Machine-learning estimates, not calculations

monoclinic HfO2 (P21/c), Ag on Hf's site next to Ta on Hf's site
functional: surrogate HSE06
remark: shallow levels aren't counted
charge-state transition level (3-/2-) referenced to the VBM: 5.23 eV

cubic Sc2O3 (Ia-3), Ti on Sc's site next to interstitial Cl
functional: ML-predicted HSE06
remark: shallow levels aren't counted
charge-state transition level (1-/0) referenced to the VBM: 4.34 eV

monoclinic Ga2O3, O(i)–Ni(Ga)
functional: ML-predicted HSE06
remark: shallow levels aren't counted
charge-state transition level (0/1+) referenced to the VBM: 1.36 eV

wurtzite AlN, Co(i)–Ga(Al)
functional: estimated HSE06
remark: shallow levels aren't counted
charge-state transition level (2+/3+) referenced to the VBM: 0.16 eV

alpha-Al2O3 (R-3c), Co(i)–As(Al)
functional: surrogate HSE06
remark: shallow levels aren't counted
charge-state transition level (2+/3+) referenced to the VBM: 2.89 eV

monoclinic ZrO2, F(i)–In(Zr)
functional: ML-predicted HSE06
remark: shallow levels aren't counted
charge-state transition level (2-/0) referenced to the VBM: 1.69 eV

wurtzite GaN, F(N)–As(N)
functional: ML-estimated HSE06
remark: shallow levels aren't counted
charge-state transition level (0/2+) referenced to the VBM: 2.37 eV

4H-SiC (P63mc), Te on C's site next to a vacancy of Si
functional: surrogate HSE06
remark: shallow levels aren't counted
charge-state transition level (1-/0) referenced to the VBM: 2.06 eV

alpha-quartz SiO2, Sr(Si)–Hf(Si)
functional: estimated HSE06
remark: shallow levels aren't counted
charge-state transition level (1+/2+) referenced to the VBM: 0.54 eV

cubic diamond (C), v(C)–Zn(C)
functional: ML-estimated HSE06
remark: shallow levels aren't counted
charge-state transition level (2-/1-) referenced to the VBM: 2.97 eV

bromellite (BeO), Ti(Be)–Mg(Be)
functional: estimated HSE06
remark: shallow levels aren't counted
charge-state transition level (2-/0) referenced to the VBM: 8.42 eV

2H-MoS2 (P6_3/mmc), S(i)–H(i)
functional: estimated HSE06
remark: shallow levels aren't counted
charge-state transition level (1-/0) referenced to the VBM: 0.77 eV

bixbyite In2O3 (Ia-3), S(O)–Re(In)
functional: estimated HSE06
remark: shallow levels aren't counted
charge-state transition level (2+/3+) referenced to the VBM: 1.75 eV

h-BN (P6_3/mmc), B(i)–Y(B)
functional: surrogate HSE06
remark: shallow levels aren't counted
charge-state transition level (0/1+) referenced to the VBM: 3.43 eV

HfZrO4 (Pc), Mn(i)–In(Zr), ordered arrangement of the alloy atoms
functional: surrogate HSE06
remark: shallow levels aren't counted
charge-state transition level (4+/5+) referenced to the VBM: 0.33 eV

Si2N2O (Cmc2_1), v(Si)–N(O)
functional: ML-estimated HSE06
remark: shallow levels aren't counted
charge-state transition level (2-/1-) referenced to the VBM: 3.41 eV

rhombohedral perovskite LaAlO3, Mn(Al)–Ca(La)
functional: surrogate HSE06
remark: shallow levels aren't counted
charge-state transition level (2-/1-) referenced to the VBM: 2.88 eV

InGaZnO4 (P2/m), P(O)–Al(In), ordered arrangement of the alloy atoms
functional: surrogate HSE06
remark: shallow levels aren't counted
charge-state transition level (0/1+) referenced to the VBM: 2.12 eV

hexagonal La2O3 (P-3m1), Ge on La's site next to interstitial vanadium (V, which isn't a vacancy)
functional: ML-predicted HSE06
remark: shallow levels aren't counted
charge-state transition level (3+/4+) referenced to the VBM: 2.8 eV

cubic Y2O3 (Ia-3), O(i)–Ga(O)
functional: ML-HSE06
remark: shallow levels aren't counted
charge-state transition level (3+/5+) referenced to the VBM: 0.57 eV

beta-Si3N4, C(i)–Ge(Si)
functional: estimated HSE06
remark: shallow levels aren't counted
charge-state transition level (4-/2-) referenced to the VBM: 5.6 eV

zinc-blende InP (F-43m), Co(i)–P(In)
functional: ML-HSE06
remark: shallow levels aren't counted
charge-state transition level (1+/2+) referenced to the VBM: 0.47 eV

zinc-blende GaAs (F-43m), F on As's site next to interstitial H
functional: ML-predicted HSE06
remark: shallow levels aren't counted
charge-state transition level (1-/1+) referenced to the VBM: 1.13 eV